Output of a DFT surrogate for materials that may not exist (not first-principles results):

formula; space group; theory; shear elastic modulus [GPa]
Al12Cu4Ir3Pd9; #123; ML-DFT (r2SCAN); 63